an ML model of the study of adsorption in HSE06+D4 (starting from r2SCAN+rVV10's structures) gives the (114) surface of Na3ErInAu2 in I4/mmm an adsorption energy of CO by HSE06+D4 of -0.97 eV.
ML-r²SCAN gives CsDySb2TeSe4 in Pnma an electronic permittivity of 9.7.
ML-HSE06 + SOC gives the interface of GaAs with Ge<sub>0.90625</sub>Sn<sub>0.09375</sub>, pseudomorphic on Ge(110) (remark: this method failed a lab check) an electron barrier from the first layer into the second of -0.14 eV.
ML-r²SCAN predicts that a Ga5 La2 Ni4 Y6 Zn5(001) slab in No. 123 has a work function of 2.55 eV.
ML-r²SCAN gives Ca8 Ga4 Ir3 O24 Pt1 in No. 1 a plasma frequency of 0.52 eV.
ML-r2SCAN+rVV10 predicts that S5 Sb1 Sc6 in No. 12 has a bulk modulus of 99 GPa.
ML-RPBE gives a Bi2 Cu2 O5(100) slab in No. 60 an adsorption energy of N by RPBE of 2.43 eV.
ML-HSE predicts that a vacant hydrogen site (Va<sub>H</sub>) in TlHCTe<sub>2</sub> in No. 52 (remark: further charges may be stable) has a transition level above valence band (0/-1) of 0.72 eV.
an ML model of a dielectric-dependent hybrid + SOC predicts that the interface of β-Al<sub>0.25</sub>In<sub>0.25</sub>Ga<sub>1.5</sub>O<sub>3</sub> with β-AlIn<sub>0.25</sub>Ga<sub>0.75</sub>O<sub>3</sub>, pseudomorphic on β-AlGaO<sub>3</sub>(001) (remark: this method failed a lab check) has a hole barrier from the first layer into the second of 0.16 eV.
ML-HSE06 + SOC gives the interface of Al<sub>0.8125</sub>Ga<sub>0.1875</sub>P with In<sub>0.25</sub>Al<sub>0.75</sub>P, pseudomorphic on InP(001) (remark: this method failed a lab check) an electron barrier from the first layer into the second of 0.15 eV.
ML-r²SCAN gives In1 N3 Sc2 in No. 164 a predicted band gap of 1.63 eV.
ML-HSE predicts that a neutral vacant sulfur site (Va<sub>S</sub>) in As4 In2 S16 Sr3 in No. 14 (sulfur chemical potential at its upper limit) has a formation energy of 0.53 eV.
ML-r2SCAN with hybrid band edges gives single-layer WSe<sub>2</sub> with an a-Ca<sub>0.7</sub>Sc<sub>0.3</sub>O<sub>1.15</sub> overlayer (remark: a learned potential made the glass; this method failed a lab check) an electron barrier of 2.72 eV.
ML-HSE predicts that melt-quenched amorphous Si-Al-Mg-O (cation ratio Si:Al:Mg = 61:26:13) (remark: a learned potential made the glass) has a predicted gap with tail states of 5.68 eV.
ML-r²SCAN predicts that silver(I) phosphide (Ag<sub>3</sub>P) in No. 221 has a predicted band gap of 0.00 eV.
ML-r²SCAN gives Ag2 Ca5 Mg3 Pr2 Rh2 in No. 10 a plasma frequency of 2.68 eV.